Estimated by a model fitted to DFT

With ML-HSE06, we obtain for the nearest-neighbour pair of K at an interstitial site and substitutional Ga on the Zn site in wurtzite ZnO an energy gain upon Ga_Zn(+1) + K_i(+1) → Ga_Zn–K_i(+2) of -0.5 eV.

With ML-HSE06, we obtain for the nearest-neighbour configuration of Hf at a site normally held by Ga and a single C atom replacing Ga in wurtzite GaN [P63mc] a E_B (neutral) of 0.73 eV.

With ML-estimated HSE06, we obtain for Sb on Ge's site next to Y on Ge's site in rutile GeO2 a charge-neutral pair binding energy of 3.59 eV.

With ML-HSE06, we obtain for the C-on-Si substitution directly beside the C_Si substitutional defect in β-Si3N4 (remark: shallow levels aren't counted) a charge transition level (+2/+1) below the conduction band minimum of 5.73 eV.